Estimated by a model fitted to DFT

Compound  Space group  System  Method  Remark  Result
anatase (titanium(IV) oxide)  -  pair made of a substitutional Cl impurity at the O site and a substitutional C impurity at the Ti site (Cl_O–C_Ti)  ML-predicted HSE06  shallow levels aren't counted  transition level above valence band (+8/+7) 0.37 eV
monoclinic hafnium(IV) oxide  P21/c  pair made of the F interstitial and a substitutional Nb impurity at the Hf site (F_i–Nb_Hf)  ML-predicted HSE06  -  binding energy (positive if they attract) (Nb_Hf(+1) + F_i(0) → Nb_Hf–F_i(+1)) -0.02 eV
monoclinic ordered Hf0.5Zr0.5O2  Pc  pair made of the H interstitial and a substitutional Ga impurity at the Hf site (H_i–Ga_Hf), long-range-ordered alloy  ML-predicted HSE06  -  binding energy (positive if they attract) (Ga_Hf(-1) + H_i(+1) → Ga_Hf–H_i(0)) 0.61 eV
diamond cubic Si  Fd-3m  Cl on Si's site next to Pt on Si's site  surrogate HSE06  -  binding energy (positive if they attract) (Cl_Si(+1) + Pt_Si(0) → Cl_Si–Pt_Si(+1)) 1.96 eV
rhombohedral lanthanum aluminium oxide  R-3c  diffusion of interstitial N, charge state +5  ML-estimated r2SCAN  -  migration barrier 2.21 eV
rutile SnO2  P42/mnm  Mo on Sn's site next to Sr on Sn's site  estimated HSE06  shallow levels aren't counted  transition level above valence band (+2/+1) 0.13 eV
diamond (carbon)  -  pair made of the K interstitial and a substitutional Ge atom (K_i–Ge_C)  ML-predicted HSE06  -  binding energy (positive if they attract) (Fermi level at mid-gap) -0.18 eV
4H-carborundum  P63mc  pair made of a substitutional P impurity at the Si site and a substitutional Bi impurity at the Si site (P_Si–Bi_Si)  ML-estimated HSE06  -  binding energy (positive if they attract) (between neutral defects) 1.46 eV
wurtzite aluminium nitride  P63mc  pair made of the Cl interstitial and a substitutional O impurity at the N site (Cl_i–O_N)  ML-estimated HSE06  -  binding energy (positive if they attract) (Fermi level at mid-gap) 0.9 eV
monoclinic zirconium(IV) oxide  P21/c  pair made of the O vacancy and a substitutional Lu impurity at the Zr site (V_O–Lu_Zr)  ML-predicted HSE06  shallow levels aren't counted  transition level above valence band (0/-1) 4.45 eV
rutile germanium(IV) oxide  -  pair made of a substitutional Zr impurity at the Ge site and a substitutional Ga impurity at the O site (Zr_Ge–Ga_O)  ML-estimated HSE06  shallow levels aren't counted  transition level above valence band (+3/+1) 1.9 eV
α-aluminum(III) oxide  -  pair made of a substitutional La impurity at the Al site and a substitutional In impurity at the Al site (La_Al–In_Al)  surrogate HSE06  -  binding energy (positive if they attract) (between neutral defects) 0.12 eV